{"compound": "CrCu2SiW2O10", "space_group": "Pm", "method": "ML-HSE06", "estimated band gap [eV]": 1.27}
{"compound": "Si28H32O4S2", "space_group": "#2", "method": "ML-r2SCAN+rVV10", "energy of formation [eV/atom]": -0.21}
{"compound": "MnAl2Si", "space_group": "P42/mnm", "system": "interstitial Si", "method": "ML-HSE06", "remark": "further charges may be stable", "transition level above valence band (+1/0) [eV]": 0.80}
{"compound": "manganese monoarsenide (MnAs)", "space_group": "#194", "method": "ML-r2SCAN", "mean linear thermal expansion at 300 K [ppm/K]": 15.1}
{"compound": "Al7In13Ga12Sb3As29", "space_group": "#6", "method": "ML-HSE06", "estimated band gap [eV]": 0.94}
{"compound": "trigonal ZrS2(0001)/hexagonal WSe2(0001) interface, coincidence cell 2", "method": "ML-r2SCAN+rVV10 with HSE06 band edges", "valence offset (film less substrate) [eV]": -1.37}
{"compound": "SiO(SO4)", "space_group": "#15", "system": "(100) surface", "method": "ML-r2SCAN", "ionization energy [eV]": 9.23}
{"compound": "Pd5Al2(110) surface", "space_group": "#15", "method": "ML-RPBE", "work function [eV]": 4.36}
{"compound": "In0.5Ga0.5As0.9375P0.0625/InP heterostructure on a (001) GaAs substrate", "method": "ML-HSE06 + SOC", "remark": "this method failed a lab check", "hole barrier from the first layer into the second [eV]": 0.44}
{"compound": "GaP2", "space_group": "Pna21", "method": "ML-r2SCAN", "static permittivity": 11.2}
{"compound": "YInGeSe4", "space_group": "#4", "method": "ML-r2SCAN+rVV10", "hole mass [m_e]": 0.67}
{"compound": "TiTe on InAlAs2(001)", "method": "ML-r2SCAN", "interface energy [J/m²]": 0.18}
{"compound": "Mo2(PO4)3", "space_group": "#1", "method": "ML-r2SCAN+U", "estimated band gap [eV]": 1.20}
{"compound": "Li3Ta7O19(110) surface", "space_group": "#5", "method": "ML-r2SCAN", "ionization energy [eV]": 7.56}
{"compound": "Pd5Te3", "space_group": "#5", "system": "single Pd ↔ Te site swap, charge: 0", "method": "ML-r2SCAN", "energy to exchange two nearby atoms [eV]": 1.93}
{"compound": "amorphous Si94Co6 oxynitride with 52% N", "method": "ML-r2SCAN+rVV10", "remark": "a learned potential made the glass", "formation energy [eV/atom]": -1.83}
{"compound": "Pt(001) on LiCl(110) (rock salt structure)", "method": "ML-r2SCAN+rVV10", "remark": "this method failed a lab check", "work of separation [J/m²]": 0.77}
{"compound": "interface between Sr(111) and rhenium diboride-type ReB2(10−10)", "method": "ML-r2SCAN+rVV10", "remark": "this method failed a lab check", "work of separation [J/m²]": 2.65}
{"compound": "interface between Pt(001) and sinoite-type Si2N2O(110)", "method": "ML-r2SCAN+rVV10 with HSE06 band edges", "electron barrier [eV]": 4.62}
{"compound": "In4Te3Se3", "space_group": "#160", "method": "ML-r2SCAN+rVV10", "energy of formation [eV/atom]": -0.52}
{"compound": "glassy P16.8Si13.7O69.5", "method": "ML-r2SCAN+rVV10", "remark": "a learned potential made the glass", "density [g/cm³]": 2.41}
{"compound": "LuScPd(100) surface", "space_group": "#141", "method": "ML-r2SCAN", "work function [eV]": 3.28}
{"compound": "Au2CSe(11-20) surface", "space_group": "#174", "method": "ML-r2SCAN+rVV10", "work function [eV]": 5.20}
{"compound": "Pt(111)/1L h-BN contact", "method": "ML-r2SCAN+rVV10", "unrelaxed work of separation [J/m²]": 0.49}